La<sub>4</sub>PTe<sub>3</sub> (R-3m) by ML-r2SCAN+rVV10 -> interband part of Im ε(ω) at a photon energy of 0.5 eV 33.8
ordered Ga<sub>2</sub>Se<sub>0.5</sub>Te<sub>2.5</sub> (Pmmn) by ML-r2SCAN+SOC -> magnitude of the valence-band spin splitting 0.00 meV
Ca<sub>3</sub>V<sub>4</sub>InSi<sub>8</sub>O<sub>28</sub> (P2<sub>1</sub>3), at 300 K by ML-r2SCAN+U -> heat capacity at constant volume (C<sub>v</sub>) 2.33 MJ/(m³ K)
HfPd<sub>4</sub>Co (C2/m) by ML-r2SCAN -> interband part of Im ε(ω) at a photon energy of 3 eV 16.4
CdCaFe<sub>4</sub>O<sub>8</sub> (R3m) by ML-r2SCAN+U -> linear pressure coefficient of E<sub>g</sub> -10 meV/GPa
LaNi<sub>3</sub>S<sub>4</sub> (Pm-3n) by ML-r2SCAN -> Debye sound velocity v<sub>D</sub> 3.04 km/s
BiIn<sub>3</sub>Te<sub>6</sub> (P3<sub>1</sub>) by ML-r2SCAN+rVV10 -> estimated E<sub>g</sub> (direct) 1.11 eV
K<sub>2</sub>Pd<sub>3</sub>S<sub>4</sub> (Fmmm) by ML-r2SCAN+rVV10 -> phonon free energy F<sub>ph</sub>(600 K) -162 meV atom⁻¹
Y<sub>3</sub>Se<sub>4</sub>Si<sub>6</sub> (P-3m1) by ML-r2SCAN -> interband part of Im ε(ω) at a photon energy of 0.5 eV 9.2
yttrium(0001)/Sc-terminated scandium diboride (11−21) interface by ML-r2SCAN+rVV10 (remark: this method failed a lab check) -> adhesion energy W<sub>ad</sub> (capped at twice the metal's surface energy) 2.13 J/m²
ZnBe3Se4 (R3m) by ML-r2SCAN+rVV10 -> phonon free energy F<sub>ph</sub>(100 K) 48.8 meV atom⁻¹
SmZn5 (P6/mmm) by ML-r2SCAN -> absorptive part ε<sub>2</sub> of the complex permittivity for 633 nm light 24.1